ML-r²SCAN with HSE06 band edges predicts that P on the Sn site (P_Sn) in SnZnP2 [#122] (remark: further charges may be stable) has a (0/+) level relative to the valence band maximum of 1.29 eV.
ML-r2SCAN gives BaIn2As2O7 [R32] an E_form of -1.80 eV per atom.
ML-r²SCAN+rVV10 predicts that amorphous 51.8SiO2·17.6Al2O3·30.6HfO2 (remark: a learned potential made the glass) has a gravimetric density of 4.35 g/cm3.
ML-r²SCAN+rVV10 predicts that amorphous S76Si12Ge7Hf5 oxide (remark: a learned potential made the glass) has a Young's modulus of 46.0 GPa.
ML-r2SCAN predicts that a-Ge5Te75S20 (remark: a learned potential made the glass) has an ε(0) of 30.8.
ML-r2SCAN predicts that the (111) surface of PaIr3P [Pm-3m] has a specific surface energy of 0.98 J/m^2.
ML-r2SCAN gives Ba2La2U3GaO15 [Ia-3d] (remark: without LO-TO splitting) a highest phonon wavenumber at q = 0 (without LO–TO splitting) of 738 cm⁻¹.
ML-r2SCAN predicts that Sr2La2Se5 [Pnma] has an E_form of -2.32 eV per atom.